Estimated by a model fitted to DFT

We ran estimated r2SCAN on mobile interstitial Nb in charge state +5 in tetragonal SrTiO3 and found that its rate-limiting migration barrier is 3.1 eV. We ran ML-estimated HSE06 on the +2 state of Mo on interstitial sites in ZnSe [F-43m] (zinc-blende) and found that its migration barrier is 1.04 eV. We ran estimated HSE06 on the Co interstitial [-1] in Y2O3 [Ia-3] (bixbyite) and found that its migration energy is 1.21 eV. We ran ML-predicted HSE06 on substitutional Ca on the Ti sublattice diffusing with a Ti vacancy in the -6 charge state in anatase TiO2 and found that its kinetic barrier to long-range diffusion is 2.15 eV. We ran surrogate HSE06 on the -1 state of F(i) in GaSb (zinc-blende) and found that its migration barrier is 0.89 eV. When H interstitial [-1] in ZnTe [F-43m] (zinc-blende) is calculated with ML-estimated r2SCAN, the hopping barrier for long-range diffusion is 0.87 eV. When Ge on the Mg site paired with a Mg vacancy with charge 0 in MgO (rock-salt) is calculated with ML-predicted r2SCAN, the activation energy for migration is 2.56 eV. When C_O bound to a nearest-neighbour O vacancy [+2] in HfSiO4 [I41/amd] (zircon-type) is calculated with ML-r2SCAN, the migration barrier is 2.29 eV. We ran surrogate HSE06 on interstitial As in charge state +5 in θ-Al2O3 and found that its migration energy is 2.21 eV. When La in interstitial configuration [+3] in WS2 (bulk 2H) is calculated with surrogate r2SCAN, the long-range migration barrier is 1.52 eV. When Pt in interstitial configuration in charge state 0 in zinc-blende GaP is calculated with surrogate r2SCAN, the diffusion barrier is 0.67 eV. When Mg_C bound to a nearest-neighbour C vacancy in the -2 charge state in SiC (3C) is calculated with ML-estimated r2SCAN, the migration barrier is 4.99 eV. We ran ML-estimated HSE06 on Co_i(+2) in hexagonal La2O3 and found that its long-range migration barrier is 0.91 eV. We ran estimated r2SCAN on P on interstitial sites in the -1 charge state in rutile GeO2 and found that its long-range migration barrier is 1.43 eV. We ran ML-predicted r2SCAN on interstitial Br atoms in the -1 charge state in zinc-blende ZnS and found that its diffusion barrier is 0.65 eV. When Zr(i) in the +2 charge state in SiGe, ordered as zinc blende (the real alloy is random) is calculated with ML-predicted r2SCAN, the migration barrier is 1.93 eV. When P(O) diffusing via V(O) [-1] in β-Ga2O3 is calculated with ML-predicted r2SCAN, the migration energy is 3.64 eV. When vacancy-mediated Hf_Y (V_Y partner) in the -2 charge state in YOF (rhombohedral) is calculated with ML-r2SCAN, the energy barrier for diffusion (excluding formation) is 3.32 eV. We ran ML-estimated r2SCAN on Al atom at an interstitial site, q = 0 in C [Fd-3m] (diamond-cubic) and found that its migration barrier is 1.93 eV. We ran ML-estimated HSE06 on diffusing Cu interstitials with charge 0 in Ge (diamond-cubic) and found that its kinetic barrier to long-range diffusion is 0.14 eV. When Mn in interstitial configuration in charge state +2 in HfZrO4 [Pc] (ordered ferroelectric) is calculated with ML-predicted HSE06, the migration energy is 2.38 eV. When the interstitial Ni atom in the +1 charge state in CaF2 [Fm-3m] (fluorite-type) is calculated with ML-estimated r2SCAN, the long-range migration barrier is 1.6 eV. We ran surrogate r2SCAN on migration of interstitial Zr in LiTaO3 [R3c] (rhombohedral, charge +2) and found that its migration enthalpy is 2.25 eV. When the -1 state of O-site As with an adjacent O vacancy in BeO (wurtzite) is calculated with ML-predicted r2SCAN, the kinetic barrier to long-range diffusion is 4.96 eV. We ran ML-estimated HSE06 on N_int, q = -3 in AlAs [F-43m] (zinc-blende) and found that its energy barrier for diffusion (excluding formation) is 1.66 eV. We ran ML-r2SCAN on the interstitial W atom [+1] in ZrO2 [P42/nmc] (tetragonal) and found that its migration barrier is 2.07 eV. When interstitial Au in the -1 charge state in GaN (wurtzite) is calculated with surrogate HSE06, the migration barrier is 0.91 eV. We ran surrogate HSE06 on diffusing S interstitials in the 0 charge state in litharge-type SnO and found that its hopping barrier for long-range diffusion is 0.91 eV. When La on Ni moving with a neighbouring V_Ni in fluorite-type NiSi2 is calculated with estimated r2SCAN, the diffusion barrier is 3.71 eV. When the 0 state of Ni_B–V_B pair in zinc-blende BAs is calculated with ML-predicted r2SCAN, the activation energy for migration is 3.46 eV. When Ru migration by the interstitial mechanism in InP [F-43m] (zinc-blende, charge +1) is calculated with surrogate r2SCAN, the diffusion barrier is 0.84 eV. When Y_B bound to a nearest-neighbour B vacancy in the -3 charge state in BN [F-43m] (zinc-blende) is calculated with ML-predicted r2SCAN, the migration barrier is 3.62 eV.